Surrogate-model predictions

[ML-estimated r²SCAN+rVV10] Ti₃B₄(001) [Immm] on a PdS(101) [P4₂/m] substrate (remark: this method failed a lab check: work of separation): work of separation W_sep = 3.3 J m⁻²
[ML-estimated r²SCAN+rVV10] ZnF₂(100) [P4₂/mnm] on a PbTe(100) [Fm3̄m] substrate: work of separation W_sep = 0.5 J m⁻²
[ML-estimated r²SCAN+rVV10] Nb₄AlC₃(0001) [P6₃/mmc] on a ZrNi₃(101̄1) [P6₃/mmc] substrate: work of separation W_sep = 5 J m⁻²
[ML-estimated r²SCAN+rVV10] Co(0001) [P6₃/mmc] on a Zr₃O(0001) [R3̄c] substrate: work of separation W_sep = 4.7 J m⁻²
[ML-estimated r²SCAN+rVV10] Zr(0001) on TiB(210) (FeB structure) (remark: this method has passed no lab check, and failed one on pairs that react): work of separation W_sep = 3.8 J m⁻²
[ML-estimated r²SCAN+rVV10] Fm-3m Pd(110) on I41/amd MoB(001): work of separation W_sep = 4.1 J m⁻²
[ML-estimated r²SCAN+rVV10] TiAlN₂(001) [P4/mmm] [rock salt (100)] on a Co₂FeSi(110) [Fm3̄m] substrate: work of separation W_sep = 3.3 J m⁻²
[ML-estimated r²SCAN+rVV10] BaSnO₃(110) [Pm3̄m] on a Th₂N₂Te(103) [I4/mmm] substrate: work of separation W_sep = 1.7 J m⁻²
[ML-estimated r²SCAN+rVV10] TiRu(110) [Pm3̄m] on a CaCl₂(110) [Pnnm] substrate (remark: this method failed a lab check: work of separation): work of separation W_sep = 0.7 J m⁻²
[ML-estimated r²SCAN+rVV10] P41212 Ti5Si4(101) on P42/mnm MnF2(110) (remark: this method failed a lab check: work of separation): work of separation W_sep = 1.6 J m⁻²
[ML-estimated r²SCAN+rVV10] Pt(111) [Fm3̄m] on a Mg₂NF(101) [I4₁/amd] substrate (remark: this method failed a lab check: work of separation): work of separation W_sep = 1.4 J m⁻²
[ML-estimated r²SCAN+rVV10] VIr₃(111) [Pm3̄m] on a Cr₃C(010) [Pnma] substrate: work of separation W_sep = 6.4 J m⁻²
[ML-estimated r²SCAN+rVV10] ZnCN₂(110) [I4̄2d] on an Y₃TaO₇(110) [C222₁] substrate: work of separation W_sep = 1 J m⁻²
[ML-estimated r²SCAN+rVV10] SnO₂(101) [P4₂/mnm] on a SrMg₂Bi₂(0001) [P3̄m1] substrate: work of separation W_sep = 1.4 J m⁻²
[ML-estimated r²SCAN+rVV10] Cmcm FeAl6(001) on P-3m1 Li2CeP2(0001) (remark: this method failed a lab check: work of separation): work of separation W_sep = 1.2 J m⁻²
[ML-estimated r²SCAN+rVV10] NiB(010) [Cmcm] on a CsHgF₃(110) [Pm3̄m] substrate (remark: this method failed a lab check: work of separation): work of separation W_sep = 1.1 J m⁻²
[ML-estimated r²SCAN+rVV10] LuMg(111) [Pm3̄m] on a Ca₂Sn(100) [Pnma] substrate (remark: this method failed a lab check: work of separation): work of separation W_sep = 1.6 J m⁻²
[ML-estimated r²SCAN+rVV10] YPt₂(110) [Fd3̄m] on a ZrPtGe(100) [Pnma] substrate: work of separation W_sep = 4 J m⁻²
[ML-estimated r²SCAN+rVV10] Fd-3m TiW(100) [bcc (100)] on F-43m ZrCoBi(100) (remark: this method failed a lab check: work of separation): work of separation W_sep = 3.3 J m⁻²
[ML-estimated r²SCAN+rVV10] V(110) on YPO₄(100) (zircon structure) (remark: this method failed a lab check: a work of adhesion's change between two substrates): work of separation W_sep = 1.3 J m⁻²
[ML-estimated r²SCAN+rVV10] P-6m2 MoC(10-10) on Pm-3m CsCl(100) (remark: this method failed a lab check: work of separation): work of separation W_sep = 0.4 J m⁻²
[ML-estimated r²SCAN+rVV10] Cu(110) [Fm3̄m] on a FeNi₃(111) [Pm3̄m] substrate: work of separation W_sep = 3.4 J m⁻²
[ML-estimated r²SCAN+rVV10] BaI₂(100) [Pnma] on a Rh₂O₃(100) [Pbcn] substrate: work of separation W_sep = 0.9 J m⁻²
[ML-estimated r²SCAN+rVV10] Pm-3m ScPt3(100) on F-43m AlAs(100) (remark: this method failed a lab check: work of separation): work of separation W_sep = 3.4 J m⁻²
[ML-estimated r²SCAN+rVV10] Cu(111) on PbF₂(110) (fluorite structure) (remark: this method failed a lab check: a work of adhesion's change between two substrates): work of separation W_sep = 0.5 J m⁻²
[ML-estimated r²SCAN+rVV10] Mo(110) [Im3̄m] on a Nb₃S₄(101̄0) [P6₃/m] substrate: work of separation W_sep = 2.3 J m⁻²
[ML-estimated r²SCAN+rVV10] BaSe(100) [Fm3̄m] on a Na₃AgO₂(001) [Ibam] substrate: work of separation W_sep = 0.6 J m⁻²
[ML-estimated r²SCAN+rVV10] BaPd(010) [Cmcm] on a Ba₃W₂O₉(112̄0) [R3̄c] substrate (remark: this method failed a lab check: work of separation): work of separation W_sep = 0.7 J m⁻²
[ML-estimated r²SCAN+rVV10] BaAgP(101̄0) [P6₃/mmc] on a ZrS₂(0001) [P3̄m1] substrate: work of separation W_sep = 0.6 J m⁻²
[ML-estimated r²SCAN+rVV10] P6422 TaSi2(10-10) on Pa-3 MgSe2(110) (remark: this method failed a lab check: work of separation): work of separation W_sep = 2.1 J m⁻²
[ML-estimated r²SCAN+rVV10] MoC(101̄0) [P6̄m2] on a LiGa(110) [Fd3̄m] substrate: work of separation W_sep = 2.7 J m⁻²
[ML-estimated r²SCAN+rVV10] P4/nmm WO3(001) on F-43m ZrCoBi(100): work of separation W_sep = 1.5 J m⁻²